Q: What does ML-DFT-r2SCAN give for SrAgBiPd7Pb (R3m)?
A: The abs. cross section per particle volume (small sphere in water, 400–700 nm) is 17.9 μm²/μm³.

Task: estimate the ML-DFT-r2SCAN result for BaMn2Pt (R-3m).
Answer: wavelength of the dip in reflectivity 448 nm